Approximate values from a learned model for materials that may not exist (not first-principles results)

compound	symmetry	system	method	median group velocity of heat-carrying phonons [km/s]
ScMn2H5N4	R3	at 300 K	ML-r²SCAN	2.96
ZnGeSbAs	Cc	at 300 K	ML-r2SCAN+rVV10	2.31
MgIn2F8	C2/m	T = 300 K	ML-r²SCAN	2.68
Cs3AsS4	P21	at 300 K	ML-r2SCAN+rVV10	1.26
manganese(II) selenate	Pnma	T = 300 K	ML-r2SCAN+U	2.36
SrScO3	P21/m	T = 300 K	ML-r2SCAN+U	3.03
Ba2Zn2O2TeSe	P3m1	T = 300 K	ML-r²SCAN	1.78
Al3(NH)(NH2)N2	P21	T = 300 K	ML-r²SCAN	4.53
CaZn4Sn3O11	P21	at 300 K	ML-r²SCAN	3.05
Ba2AlGaS5	Cmc21	T = 300 K	ML-r2SCAN+rVV10	2.09
Ag2C3S3	P-1	T = 300 K	ML-r²SCAN	1.66
K4MnBr6	R-3c	T = 300 K	ML-r2SCAN+U+rVV10	1.58